{"compound": "Ga1 N1 Ta3", "space_group": "Pm-3m", "system": "(110) face", "method": "ML-r²SCAN+rVV10", "electron work function [eV]": 3.85}
{"compound": "Ac1 Mg2 P2", "space_group": "P-3m1", "system": "(10-12) face", "method": "ML-r2SCAN", "electron work function [eV]": 3.03}
{"compound": "NbBiF6", "space_group": "R-3", "method": "ML-GW (G0W0@r²SCAN)", "predicted E_gap [eV]": 2.75}
{"compound": "GaAs0.0625Sb0.9375/Ge, coherently strained to (001)-oriented InAs0.75Sb0.25", "method": "ML-HSE06 + SOC", "remark": "this method failed a lab check", "hole barrier from the first layer into the second layer [eV]": -0.27}